# Neural-network predictions (not calculations)

TbPdSb (terbium palladium antimonide) (F$\bar{4}$3m, no. 216), (1 1 0)-oriented surface, from the bulk band edges; ML-HSE06 hybrid DFT (remark: 4f levels left out); VBM depth below vacuum 3.74 eV
ThBeB3As2P3 (Cc), (010) surface, from the bulk band edges; ML-HSE06 hybrid DFT; VBM depth below vacuum 4.89 eV
Al$_{3}$AsTe$_{3}$(0 1 1) surface (C222$_{1}$, no. 20), from the bulk band edges; ML-r²SCAN+rVV10; VBM depth below vacuum 5.51 eV
Ge$_{2}$MoS$_{6}$(1 1 $\bar{1}$) surface (C2/c, no. 15), from the bulk band edges; ML-HSE06 hybrid DFT; VBM depth below vacuum 6.21 eV
C$_{32}$H$_{40}$N$_{2}$S$_{2}$($\bar{1}$ 1 1) surface (P$\bar{1}$, no. 2), from the bulk band edges; ML-r2SCAN meta-GGA; VBM depth below vacuum 4.89 eV
LiCl (lithium chloride) (Fm$\bar{3}$m, no. 225), (1 1 0)-oriented surface, from the bulk band edges; ML-r2SCAN meta-GGA; VBM depth below vacuum 7.62 eV
Be$_{2}$SiO$_{4}$(0 1 0) surface (Pc, no. 7), from the bulk band edges; ML-r2SCAN meta-GGA; VBM depth below vacuum 8.25 eV
BeCr$_{2}$O$_{4}$ (beryllium chromium oxide) (Pmmn, no. 59), (2 0 1)-oriented surface, from the bulk band edges; ML-r²SCAN+U; VBM depth below vacuum 6.06 eV
Ag$_{3}$FeV$_{2}$O$_{8}$ (silver iron vanadium oxide) (C2/c, no. 15), (1 1 $\bar{1}$)-oriented surface, from the bulk band edges; ML-r²SCAN+U; VBM depth below vacuum 6.38 eV
In$_{2}$AlAs$_{3}$ (indium aluminum arsenide) (I$\bar{4}$m2, no. 119), (1 1 6)-oriented surface, from the bulk band edges; ML-HSE06 hybrid DFT; VBM depth below vacuum 5.33 eV
KZnSbTe$_{3}$(0 1 1) surface (P2$_{1}$/m, no. 11), from the bulk band edges; ML-HSE06 hybrid DFT; VBM depth below vacuum 4.64 eV
LaCl$_{3}$ (lanthanum chloride) (P6$_{3}$/m, no. 176), (11$\bar{2}$0)-oriented surface, from the bulk band edges; ML-r²SCAN+rVV10; VBM depth below vacuum 8.26 eV
SmLu$_{3}$O$_{6}$ (samarium lutetium oxide) (Ia$\bar{3}$, no. 206), (1 1 1)-oriented surface, from the bulk band edges; ML-HSE06 hybrid DFT (remark: 4f levels left out); VBM depth below vacuum 6.75 eV
Sr$_{4}$In$_{2}$Se$_{7}$ (strontium indium selenide) (Cmcm, no. 63), (1 1 0)-oriented surface, from the bulk band edges; ML-HSE06 hybrid DFT; VBM depth below vacuum 5.69 eV
Co$_{2}$P$_{2}$O$_{7}$(0 1 0) surface (C2/m, no. 12), from the bulk band edges; ML-HSE06 hybrid DFT; VBM depth below vacuum 7.26 eV
Pa$_{2}$Mn$_{2}$MoF$_{16}$ (protactinium manganese molybdenum fluoride) (P321, no. 150), (10$\bar{1}$0)-oriented surface, from the bulk band edges; ML-HSE06 hybrid DFT; VBM depth below vacuum 7.16 eV
ScIn(BO$_{3}$)$_{2}$(10$\bar{1}$7) surface (R$\bar{3}$, no. 148), from the bulk band edges; ML-HSE06 hybrid DFT; VBM depth below vacuum 8.42 eV
Sr$_{3}$BN$_{3}$(2 1 1) surface (P4/mmm, no. 123), from the bulk band edges; ML-r2SCAN meta-GGA; VBM depth below vacuum 1.86 eV
Ba2ZnGe2OSe6 (P-421m), (100) surface, from the bulk band edges; ML-r2SCAN meta-GGA; VBM depth below vacuum 6.03 eV
PrCd2InAg2Te6 (P1), (20-1) surface, from the bulk band edges; ML-r²SCAN+rVV10 (remark: 4f levels left out); VBM depth below vacuum 5.34 eV
Ni(VO)2(PO4)2 (P21/c), (010) surface, from the bulk band edges; ML-HSE06 hybrid DFT; VBM depth below vacuum 7.47 eV
Y$_{7}$Al$_{8}$Sn$_{7}$Te$_{7}$AsO$_{4}$(02$\bar{2}$1) surface (P3m1, no. 156), from the bulk band edges; ML-HSE06 hybrid DFT; VBM depth below vacuum 4.43 eV
Ti$_{2}$GeW$_{5}$O$_{21}$(01$\bar{1}$2) surface (R$\bar{3}$, no. 148), from the bulk band edges; ML-HSE06 hybrid DFT; VBM depth below vacuum 10.31 eV
SrCaCuO3 (C2/m), (100) surface, from the bulk band edges; ML-HSE06 hybrid DFT; VBM depth below vacuum 3.90 eV